Estimates, from a fitted model

# ML-estimated fundamental band gap [electronvolts]
Ti0.19Zr0.81O2 is 3.9
Tb2In7Bi3S18 is 1.4
GaTeH6C2Cl3 is 3.2
AgAsO2 (C2/c) is 2.9
LiBa0.6Ca0.4PO4 is 7.7
Ag3TaSe2S2 is 2.3
GaTe0.4Se0.6 is 1.8
Sb2Al2SrO9 is 4.4
BeBiS7VZn2 is 1.6
Ni4Si2H2S9 is 1.6
Sr3AsS3F3 is 2.7
Li3N0.98As0.02 is 2.2
In1.95Sn0.05O3.01 is 3.6
Y3Pt2Pb4Br3O11 is 2.1
Cs2Rb is 3.3
InFeAg2S4 is 1.5
Tl2Sn2Ge2S7 is 2.0
Cs4GeSe4 is 2.5
Sc6Ti4TeO20 is 3.5
Na2Si2Hg3O8 is 3.3
Mn3CeCa4O12 is 1.9
Cu2.05Mn0.98Sn0.891Si0.099Se4 is 1.3
B2CuLiP4 is 1.2
Ca2Si7H3PtN13 is 3.5
Cs2Cd0.39Hg5.61S7 is 1.7
Zn0.95Ga0.05O is 3.3
Hf3Cd9As10 is 0.45
CeFeO3 is 1.7
LiFeBr4 is 2.2
RbCaAlS3 is 4.2
Eu6TaSbO13 is 2.8
Zn0.95Cu0.05O is 3.1